| compound | symmetry | functional | V_d |
|---|---|---|---|
| MgTlF3 fluoroperovskite | - | ML-r2SCAN shifted to the HSE06 gap | 33.3 |
| Co1 H36 N2 O8 S24 | P1, #1 | ML-r2SCAN+rVV10 shifted to the HSE06 gap | 25.7 |
| Ga1 Li1 O4 Zn2 | I-42m, #121 | ML-r2SCAN shifted to the HSE06 gap | 25.4 |
| Nb2 O10 Sr5 | Cmc21, #36 | ML-r2SCAN shifted to the HSE06 gap | 31.3 |
| C3 Ga4 K1 P9 S3 | P-1, #2 | ML-r2SCAN+rVV10 shifted to the HSE06 gap | 10.9 |
| La2 Li1 S6 U1 | P21/c, #14 | ML-r2SCAN shifted to the HSE06 gap | 12.5 |
| Cs2 F12 Na1 Rh3 | R-3m, #166 | ML-r2SCAN shifted to the HSE06 gap | 18.0 |
| C10H10ClF6N2P | P21/c, #14 | ML-r2SCAN+rVV10 shifted to the HSE06 gap | 26.9 |
| Ba1 P1 S4 Tl1 | P21/m, #11 | ML-r2SCAN+rVV10 shifted to the HSE06 gap | 16.3 |
| IrB3O6 | P21/c | ML-r2SCAN shifted to the HSE06 gap + SOC | 32.6 |
| CsPaH2F8 | P-1 | ML-r2SCAN+rVV10 shifted to the HSE06 gap | 67 |
| K2 Mg2 N6 Ti3 | Ibam, #72 | ML-r2SCAN shifted to the HSE06 gap | 10.9 |
| K3 O12 S3 Yb1 | Cc, #9 | ML-r2SCAN shifted to the HSE06 gap | 72 |
| Al1 Cu1 Ga1 O5 Zn1 | P-1, #2 | ML-r2SCAN shifted to the HSE06 gap | 26.7 |
| As4 Co2 Cs2 Fe1 Mn1 O16 | P2/m, #10 | ML-r2SCAN+U shifted to the HSE06 gap | 23.4 |
| Ac2 B1 F3 O3 | P21/c, #14 | ML-r2SCAN shifted to the HSE06 gap | 70 |